Machine-learning estimates, not calculations

crystal	functional	remark	work of separation [J m⁻²]
Pm-3m SrTl(110) on Pm-3m SrTiO3(110)	ML-estimated r2SCAN+rVV10	this method failed a lab check: work of separation	1.6
γ′-Cu₃Al (100) on a TiSi2-type RuAl₂ (001) substrate	ML-estimated r2SCAN+rVV10	this method failed a lab check: work of separation	3.6
BeAl₂O₄ (100) (olivine type) covered by Cd (0001)	ML-estimated r2SCAN+rVV10	this method failed a lab check: a work of adhesion's change between two substrates	1.1
pyrite-type PdAs₂ (110) on a cubic BaSnO₃ (100) substrate	ML-estimated r2SCAN+rVV10	this method failed a lab check: work of separation	1
orthorhombic Cu₃Sn (100) on an antifluorite Rh₂P (110) substrate	ML-estimated r2SCAN+rVV10	-	2.8
C-terminated Ti₃AlC (111) (antiperovskite type) covered by Cu (001)	ML-estimated r2SCAN+rVV10	this method has passed no lab check, and failed one on pairs that react	3.5
tetragonal HfSiS (001) on a trigonal Ti₂O (01-11) substrate	ML-estimated r2SCAN+rVV10	-	1.7
marcasite-type CuSe₂ (101) on an orthorhombic Cu₂GeTe₃ (010) substrate	ML-estimated r2SCAN+rVV10	-	0.5
orthorhombic IrSi (010) on a hexagonal Cr₂AlC (0001) substrate	ML-estimated r2SCAN+rVV10	-	4.5
I41/amd Zr9S2(001) on P-421m BaS3(001)	ML-estimated r2SCAN+rVV10	this method failed a lab check: work of separation	3.7
hexagonal Nb₂GaC (0001) on a trigonal La₂O₃ (0001) substrate	ML-estimated r2SCAN+rVV10	this method failed a lab check: work of separation	2.1
hexagonal Nb₂AlC (0001) on an orthorhombic IrGe (011) substrate	ML-estimated r2SCAN+rVV10	-	4.4
cubic NaCl (110) on a tetragonal CdGeAs₂ (100) substrate	ML-estimated r2SCAN+rVV10	-	0.4
monoclinic ZrTe₃ (001) on a trigonal IrGe₄ (10-11) substrate	ML-estimated r2SCAN+rVV10	-	0.5
wurtz-stannite Cu₂HgSiSe₄ (010) on a cubic Li₂Te (111) substrate	ML-estimated r2SCAN+rVV10	-	0.3
R32 Ni3S2(01-12) on Im-3m Nb(110)	ML-estimated r2SCAN+rVV10	-	3.7
tetragonal ZrAl₃ (001) on a pyrite-type PdSb₂ (100) substrate	ML-estimated r2SCAN+rVV10	-	1.8
SiO₂ (001) [I-42d] on a hexagonal CdS (11-20) substrate	ML-estimated r2SCAN+rVV10	-	1.1
Fm-3m Ni(111) on Pm-3m CoGa(110)	ML-estimated r2SCAN+rVV10	-	3.9
Fm-3m K2Se(110) on Pm-3m Ca3PN(110)	ML-estimated r2SCAN+rVV10	-	0.6
hexagonal Zr₅Si₃ (0001) on a cubic Ba₃SnO (111) substrate	ML-estimated r2SCAN+rVV10	-	2.2
hexagonal LaGa₂ (10-12) on a tetragonal ThOTe (001) substrate	ML-estimated r2SCAN+rVV10	this method failed a lab check: work of separation	1
cubic YPd₃ (111) on a L21 Co₂FeAl (110) substrate	ML-estimated r2SCAN+rVV10	-	3.4
α-Pt₂Si (101) on a body-centered tetragonal In (110) substrate	ML-estimated r2SCAN+rVV10	-	2.2
hexagonal TiB₂ (10-11) on an antiperovskite Ti₃InN (100) substrate	ML-estimated r2SCAN+rVV10	-	3.8
fcc Au (100) on a hexagonal NbSi₂ (0001) substrate	ML-estimated r2SCAN+rVV10	-	2.9
hexagonal PdTe (0001) on a body-centered tetragonal In (101) substrate	ML-estimated r2SCAN+rVV10	-	1.9
cubic Si (100) on a tetragonal Zn₃P₂ (001) substrate	ML-estimated r2SCAN+rVV10	-	1.3
tetragonal PdHg (110) on an orthorhombic Sc₂Te₃ (001) substrate	ML-estimated r2SCAN+rVV10	this method failed a lab check: work of separation	1.1
Ti₂N (101) (anti-rutile type) covered by Ru (0001)	ML-estimated r2SCAN+rVV10	this method has passed no lab check, and failed one on pairs that react	4.1
Fm-3m LaMg3(110) on Im-3m Na(110)	ML-estimated r2SCAN+rVV10	-	0.8
cubic TiW (110) [bcc (110)] on a tetragonal CuInSe₂ (101) substrate	ML-estimated r2SCAN+rVV10	this method failed a lab check: work of separation	2.7